Estimates for ideal, clean interfaces

1. Au(111) on YB6(111) (calcium hexaboride structure): ML-estimated r2SCAN+rVV10 (remark: this method has passed no lab check, and failed one on pairs that react) interface separation energy 1.53 J/m^2
2. Fm-3m Pd(100)/F-43m CdTe(110) interface: ML-estimated r2SCAN+rVV10 (remark: this method failed a lab check: work of separation) work of separation per unit area 1.92 J/m^2
3. Ba(110) on an aluminium diboride-structured YB2(10−11) substrate: ML-estimated r2SCAN+rVV10 (remark: this method has passed no lab check, and failed one on pairs that react) interface separation energy 1.41 J/m^2
4. Pm-3m YAg(110)/F-43m YNiSb(110) interface: ML-estimated r2SCAN+rVV10 (remark: this method failed a lab check: work of separation) work of separation per unit area 2.18 J/m^2
5. P4/mmm TiAlN2(001) [rock salt (100)]/P21/c As2Se3(010) interface: ML-estimated r2SCAN+rVV10 (remark: this method failed a lab check: work of separation) work of separation per unit area 1.05 J/m^2
6. Pm-3m MgPd(100)/Fm-3m Pt(111) interface: ML-estimated r2SCAN+rVV10 work of separation per unit area 3.72 J/m^2
7. P42/mnm SnO2(100) on Fm-3m TbN(100): ML-estimated r2SCAN+rVV10 work of separation per unit area 1.53 J/m^2
8. R-3m B6As(10-11)/Fm-3m Ar(110) interface: ML-estimated r2SCAN+rVV10 work of separation per unit area 0.21 J/m^2
9. Pnma Pt3Ge2(001)/R-3m Sb2Te3(0001) interface: ML-estimated r2SCAN+rVV10 (remark: this method failed a lab check: work of separation) work of separation per unit area 0.54 J/m^2
10. Pm-3m HoRh(111) on P3221 SiO2(10-10): ML-estimated r2SCAN+rVV10 (remark: this method failed a lab check: work of separation) work of separation per unit area 3.15 J/m^2
11. R-3m Bi(01-12)/Im-3m Na(110) interface: ML-estimated r2SCAN+rVV10 work of separation per unit area 0.99 J/m^2
12. P63/mmc Tm(0001) on P-3m1 La2O2S(0001): ML-estimated r2SCAN+rVV10 (remark: this method failed a lab check: work of separation) work of separation per unit area 1.76 J/m^2
13. P63/mmc ZrNi3(10-10) on I4/mcm Cr5B3(001): ML-estimated r2SCAN+rVV10 work of separation per unit area 5.14 J/m^2
14. Cmcm ZrSi(001) on Pnnm Pd2B(101): ML-estimated r2SCAN+rVV10 work of separation per unit area 3.28 J/m^2
15. I4/mcm Hf2Ge(112)/Fd-3m HfMo2(111) interface: ML-estimated r2SCAN+rVV10 work of separation per unit area 5.43 J/m^2
16. R-3m CdCN2(11-20)/Fm-3m CdF2(110) interface: ML-estimated r2SCAN+rVV10 work of separation per unit area 0.91 J/m^2